Rough figures, taken from calculations and perturbed at random

2H-AlN, nearest-neighbour pair of the Ti-on-Al substitution and one Hf atom in place of a host Al atom / approximate HSE06 / +2/+1 transition level relative to the CBM (downward): 2.6 eV